Rough figures, taken from calculations and perturbed at random

| Formula | System | Method | Remark | Result |
|---|---|---|---|---|
| monoclinic zirconia | germanium–vacancy pair moving on the zirconium sublattice, net charge -4 | approximate r2SCAN | - | ΔE_m ([0 0 1] direction) 3.24 eV |
| orthorhombic disilicon dinitride oxide | fluorine–vacancy pair moving on the nitrogen sublattice, triply positive | approximate r2SCAN | r2SCAN's barrier changed by -0.31 eV from the smaller supercell to the larger, so it may not be converged in the cell's size; The guest and the vacancy have formal charges of one sign, so they may repel, and be kept together only by the definition; At the highest saddle the closed shell isn't the lowest electronic state | ΔE_m ([0 1 0] direction) 4.68 eV |
| rock-salt zirconium nitride | aluminum–vacancy pair moving on the zirconium sublattice | approximate r2SCAN | The lowest form has the vacancy as far from the guest as the definition allows, so they may repel, and be kept together only by the definition | migration barrier for 3D diffusion 4.67 eV |
| hexagonal lanthanum oxide | bromine diffusing interstitially, singly negative | approximate HSE06 | - | E_m in the (0 0 1) plane 1.14 eV |